Surrogate-model predictions for possibly hypothetical materials:

ML-r2SCAN predicts that Ag4P2S7 [#15] has a refractive index (RI) of 2.46. ML-HSE06, on the structure from r²SCAN+U, of the electrons alone, at long wavelengths gives RbFeP2O7 [R-3] a refractive index (RI) of 1.666. ML-r2SCAN predicts that SrGe(PO4)2 [C2/c] has a refractive index (RI) of 1.67. ML-r2SCAN predicts that Mg2Pt3O8 [#12] has a refractive index (RI) of 2.36. ML-HSE06 predicts that K12BaSr2F18 [#2] has a refractive index (RI) of 1.382. ML-HSE06 predicts that silver indium selenide (AgInSe2) [#115] has a refractive index (RI) of 2.69. ML-HSE06 predicts that trivanadium heptoxide (V3O7) [#59] has a refractive index (RI) of 2.15. ML-HSE06 predicts that germanium disulfide (GeS2) [#43] has a refractive index (RI) of 2.14. ML-r2SCAN predicts that LiAg3Te2 [C2/m] has a refractive index (RI) of 3.23. ML-r²SCAN and r²SCAN+rVV10 gives ordered Rb3Sb0.875As0.125 [#111] a refractive index (RI) of 2.45. ML-r2SCAN predicts that Ba2WO5 [#5] has a refractive index (RI) of 1.90. ML-r2SCAN gives GdBiV2O8 [#119] a refractive index (RI) of 2.17. ML-HSE06 gives TbH2I [#166] a refractive index (RI) of 2.39. ML-r2SCAN gives Ni2TbSbO6 [#14] a refractive index (RI) of 2.13. ML-r²SCAN and r²SCAN+rVV10 gives MgIn2Te3Se [#1] a refractive index (RI) of 2.68. ML-HSE06 predicts that La2MgNiO6 [#148] has a refractive index (RI) of 2.34.